Surrogate-model predictions

3C-SiC, complex of B replacing Si and In replacing C by ML-estimated HSE06 → binding energy of the complex (B_Si× + In_C•• -> (B_Si-In_C)••, positive = bound) 2.75 eV
diamond cubic Si [Fd-3m], In on Si's site next to Ti on Si's site by estimated HSE06 → binding energy of the complex (In_Si′ + Ti_Si× -> (In_Si-Ti_Si)′, positive = bound) 0.13 eV
hexagonal GaN, complex of Li replacing Ga and a native N interstitial by ML-predicted HSE06 → binding energy of the complex (neutral pair from neutral constituents, positive = bound) 4.07 eV
o-HfO₂ [No. 29], complex of Te replacing O and a native O interstitial by ML-predicted HSE06 (remark: shallow levels aren't counted) → (0/2-) CTL above the VBM 2.78 eV
α-Al₂O₃, complex of Cl replacing O and a native O interstitial by estimated HSE06 → binding energy of the complex (Cl_O• + Oᵢ• -> (Cl_O-Oᵢ)••, positive = bound) -0.07 eV
anatase TiO₂ [No. 141], complex of Te replacing O and Zn replacing Ti by ML-HSE06 → binding energy of the complex (Te_O•••••• + Zn_Ti× -> (Te_O-Zn_Ti)••••••, positive = bound) 2.63 eV
C [No. 227], complex of a monovacancy and N at an interstitial site by surrogate HSE06 (remark: shallow levels aren't counted) → (0/-) CTL above the VBM 2.64 eV
β-Ga₂O₃, complex of Ge replacing Ga and Cr at an interstitial site by surrogate HSE06 → binding energy of the complex (Ge_Ga• + Crᵢ• -> (Ge_Ga-Crᵢ)••, positive = bound) -0.43 eV
monoclinic ZrO₂ [No. 14], complex of Al replacing Zr and Na replacing Zr by ML-estimated HSE06 (remark: shallow levels aren't counted) → (-/2-) CTL above the VBM 1.2 eV
alpha-quartz SiO₂ [No. 154], complex of Hf replacing Si and Be at an interstitial site by ML-HSE06 → binding energy of the complex (n-type limit, EF = Ec, positive = bound) 0.63 eV
zinc-blende GaAs [F-43m], B on Ga's site next to Ta on Ga's site by estimated HSE06 → binding energy of the complex (B_Ga× + Ta_Ga• -> (B_Ga-Ta_Ga)•, positive = bound) 0.03 eV
diamond-cubic Ge, complex of substitutional Sn and Be at an interstitial site by ML-estimated HSE06 (remark: shallow levels aren't counted) → (2+/0) CTL above the VBM 0.33 eV